# ML estimates for known or invented materials

formula	functional	remark	unrelaxed work of separation [J/m²]
WAg deposited on a-SiO2	ML-DFT-r2SCAN	a learned potential made the glass	0.39
W3Cr deposited on a-Al2O3	ML-DFT-r2SCAN	a learned potential made the glass	2.49
crystalline Pt3WN4 deposited on a-ZrO2	ML-DFT-r2SCAN	a learned potential made the glass	2.01
largely disordered Pb3Pt deposited on a-HfO2	ML-DFT-r2SCAN	a learned potential made the glass	0.35
W3Co deposited on a-ZrO2	ML-DFT-r2SCAN	a learned potential made the glass	3.15
InTa deposited on a-Al2O3	ML-DFT-r2SCAN	a learned potential made the glass	0.55
crystalline WZrN2 deposited on a-ZrO2	ML-DFT-r2SCAN	a learned potential made the glass	1.66
crystalline MoV deposited on a-HfO2	ML-DFT-r2SCAN	a learned potential made the glass	2.90
CaPb deposited on a-SiO2	ML-DFT-r2SCAN	a learned potential made the glass	1.57
MoRh deposited on a-Al2O3	ML-DFT-r2SCAN	a learned potential made the glass	1.91
AgAu on amorphous Al2O3	ML-DFT-r2SCAN	a learned potential made the glass	0.59
Cd3Ag deposited on a-ZrO2	ML-DFT-r2SCAN	a learned potential made the glass	0.51
W3Hf on amorphous HfO2	ML-DFT-r2SCAN	a learned potential made the glass	3.45
AuRu on amorphous SiO2	ML-DFT-r2SCAN	a learned potential made the glass	0.04
Tc3Nb deposited on a-HfO2	ML-DFT-r2SCAN	a learned potential made the glass	2.75
crystalline Be on amorphous ZrO2	ML-DFT-r2SCAN	a learned potential made the glass	2.25
crystalline AuZr deposited on a-Al2O3	ML-DFT-r2SCAN	a learned potential made the glass	2.97
crystalline Mg3Hf on amorphous Al2O3	ML-DFT-r2SCAN	a learned potential made the glass	2.47
Pb3V deposited on a-HfO2	ML-DFT-r2SCAN	a learned potential made the glass	0.44
Sb3Y deposited on a-Al2O3	ML-DFT-r2SCAN	a learned potential made the glass	1.00
TlY deposited on a-ZrO2	ML-DFT-r2SCAN	a learned potential made the glass	3.12
PtTa deposited on a-ZrO2	ML-DFT-r2SCAN	a learned potential made the glass	3.28
La3Al deposited on a-ZrO2, with 4.5 interfacial O atoms per nm²	ML-DFT-r2SCAN	a learned potential made the glass	4.04
crystalline CoZrN2 deposited on a-ZrO2	ML-DFT-r2SCAN	a learned potential made the glass	2.42